Estimates, from a fitted model

For each compound: ML-estimated band gap [eV]; ML-estimated high-frequency dielectric constant
V6GaSe17: 0.35 12
Al4GeS0.05Te6.95: 1.5 7.8
SrZrAg2Se4: 1.4 7.6
SrReH9: 3.7 3.7
CeInS3: 1.2 7.4
Cs4F3GdO7: 4.0 2.5
BaNaLa5O9: 4.9 4.2
Cs2P8Te3Br2 (Pbcm, orthorhombic): 1.7 6.9